crystal & space group & method & Debye velocity [km/s] \\
\hline
Ga$_{3}$Co$_{2}$Ni$_{5}$ & I4/m, No. 87 & ML-r2SCAN & 3.10 \\
Sr$_{2}$MgPd$_{4}$As$_{3}$ & P$\bar{4}$m2, No. 115 & ML-r2SCAN & 2.29 \\
Mg$_{2}$PdZn$_{3}$Ge$_{4}$ & P$\bar{4}$m2, No. 115 & ML-r2SCAN & 1.90 \\
Sc$_{4}$Mo$_{5}$ & C2/m, No. 12 & ML-r2SCAN & 3.12 \\
Zr$_{3}$TeS$_{8}$ & R$\bar{3}$m, No. 166 & ML-r2SCAN+rVV10 & 2.47 \\
Mg2Zn5Hg3Se6S4 & Pbcm & ML-r2SCAN & 2.18 \\
C$_{6}$H$_{20}$MnN$_{2}$O$_{12}$ & P$\bar{1}$, No. 2 & ML-r2SCAN+U+rVV10 & 2.68 \\
Mg2WRh4Sn & P4/mmm & ML-r2SCAN & 2.92 \\